Estimates for ideal, clean interfaces

F-43m CdS(110) on C2/m As2Te3(001); ML-estimated r²SCAN+rVV10; work of separation: 0.29 J/m2
trigonal Ta2C(10-10) deposited on tetragonal CaHBr(001); ML-estimated r²SCAN+rVV10 (remark: this method failed a lab check: work of separation); work of separation: 0.69 J/m2
cubic Mo(100) deposited on cubic ZnTe(100); ML-estimated r²SCAN+rVV10 (remark: this method failed a lab check: work of separation); work of separation: 2.34 J/m2
orthorhombic Nb2B3(010) deposited on monoclinic MgMoO4(110); ML-estimated r²SCAN+rVV10 (remark: this method failed a lab check: work of separation); work of separation: 1.81 J/m2
rhombohedral Ca2AsI(0001) deposited on monoclinic PbTi3O7(001); ML-estimated r²SCAN+rVV10; work of separation: 0.25 J/m2
cubic ScNiBi(110) deposited on cubic Li3NbO4(110); ML-estimated r²SCAN+rVV10; work of separation: 0.81 J/m2
hexagonal Ru(10-10) deposited on hexagonal Mg(10-10); ML-estimated r²SCAN+rVV10; work of separation: 3.41 J/m2
cubic Ti3AlN(110) deposited on orthorhombic Cr3C2(100); ML-estimated r²SCAN+rVV10; work of separation: 4.91 J/m2
cubic Ta(110) deposited on cubic BaF2(111); ML-estimated r²SCAN+rVV10 (remark: this method failed a lab check: work of separation); work of separation: 0.83 J/m2
hexagonal LiPd(10-11) deposited on cubic Cu(100); ML-estimated r²SCAN+rVV10; work of separation: 2.73 J/m2
cubic Pb(111) deposited on cubic NiSi2(110); ML-estimated r²SCAN+rVV10; work of separation: 1.3 J/m2
Cu(001) on SrMoO3(110) (cubic perovskite structure); ML-estimated r²SCAN+rVV10 (remark: this method has passed no lab check, and failed one on pairs that react); work of separation: 1.46 J/m2